# Estimates from a network trained on simulations for materials that may not exist

Q: What does ML-DFT (r2SCAN) give for Zn16RuSi15O48 (space group P1, No. 1) (temperature: 300)?
A: The mean κ_lat at 300 K with no phonon–isotope scattering (r2SCAN phonon BTE) is 4.7 W/m·K.

Q: What does ML-DFT (r2SCAN) give for CaMn2GeN4 (space group P21/c, No. 14)?
A: The G is 58 GPa.

Task: estimate the ML-r2SCAN+rVV10 with HSE06 band edges result for a ScRh3 (100) (Pm-3m) contact on Ba2ZrO4 (001) (I4/mmm) (remark: this method failed a lab check).
Answer: n-SBH 0.95 eV

Q: What does ML-DFT (r2SCAN) give for NaYMgTeSe2 (space group R3m)?
A: The static εr is 11.9.

Q: What does ML-DFT (r2SCAN) give for Zr7In10Cu7Ni5Pt7 (space group I-42d, No. 122)?
A: The bulk elastic modulus is 146 GPa.

Q: What does ML-DFT (r2SCAN) give for Hf12Sc2Mo2PN17 (space group R3)?
A: The estimated band gap Eg is 0.00 eV.

Task: estimate the ML-r2SCAN+rVV10 result for Nb2O5 (100) (C2/c) on a Sr3SiO5 (110) (P4/ncc) substrate (remark: this method failed a lab check).
Answer: ideal work of separation (W_sep) 1.44 J/m^2

Q: What does ML-DFT (r2SCAN) give for a (11-20)-oriented surface of Sc4BN5 (space group R-3m, No. 166) (from the bulk band edges)?
A: The valence band maximum below the vacuum level is 3.55 eV.